Machine-learning estimates, not calculations

| Compound | Theory | Work of separation [J/m^2] |
|---|---|---|
| 413 MAX phase AlTi4N3(0001) covered by hcp Er(10-11) | ML-r²SCAN+rVV10 | 3.26 |
| P-31m BaSb2O6(11-20) on R-3m Ba3P2O8(0001) | ML-r²SCAN+rVV10 | 0.54 |
| B2 PrHg(100) covered by hexagonal Tm(10-10) | ML-r²SCAN+rVV10 | 2.17 |
| cubic ZnTe(110) covered by cubic Y2Ti2O7(110) | ML-r²SCAN+rVV10 | 0.47 |